According to ML-HSE, the (111) face of SnS (tin monosulfide) (No. 63) (from the bulk band edges) has an IP of 4.76 eV.
According to ML-HSE, a (201)-oriented Sr₂HfS₄ surface (No. 65) (from the bulk band edges) has an IP of 5.50 eV.
At the ML-HSE level, a (0001)-oriented Pb₅Nb₄O₁₅ surface (No. 165) (from the bulk band edges) shows an IP of 5.77 eV.
At the ML-r²SCAN level, a (201)-oriented Ba₂Mn₂Sb₂O surface (No. 12) (from the bulk band edges) shows an IP of 3.70 eV.
At the ML-r2SCAN+U level, a (121)-oriented CuZnW₂O₈ surface (No. 2) (from the bulk band edges) shows an IP of 7.58 eV.
According to ML-r²SCAN, a (010)-oriented Cu₂MgSiSe₄ surface (No. 31) (from the bulk band edges) has an IP of 5.11 eV.
According to ML-HSE, the (100) face of InN (indium nitride) (No. 216) (from the bulk band edges) has an IP of 5.34 eV.
According to ML-HSE, a (301)-oriented PdGeS₃ surface (No. 58) (from the bulk band edges) has an IP of 6.62 eV.
At the ML-r2SCAN+U level, a (101)-oriented MnSnZrO₆ surface (No. 102) (from the bulk band edges) shows an IP of 7.19 eV.
According to ML-r2SCAN+rVV10, the (001) surface of CdC5ONH5Cl2 (C2/c) (from the bulk band edges) has an IP of 7.04 eV.
According to ML-r2SCAN+U, a (101)-oriented Si₄Ni₃MoO₁₄ surface (No. 26) (from the bulk band edges) has an IP of 7.57 eV.
At the ML-r2SCAN+rVV10 level, a (102)-oriented Cu₂ZnSiTe₄ surface (No. 121) (from the bulk band edges) shows an IP of 4.88 eV.
According to ML-HSE, the (201̄) face of Li₂CN₂ (lithium cyanamide) (No. 12) (from the bulk band edges) has an IP of 5.50 eV.
At the ML-r²SCAN level, the (100) surface of Li2CaAl4O8 (P213) (from the bulk band edges) shows an IP of 6.56 eV.
At the ML-HSE level, a (112̄0)-oriented Ba₃Zn₃(TeO₆)(TaO₄)₂ surface (No. 150) (from the bulk band edges) shows an IP of 6.09 eV.
At the ML-r²SCAN level, a (021)-oriented Li₄GaSbO₆ surface (No. 5) (from the bulk band edges) shows an IP of 6.75 eV.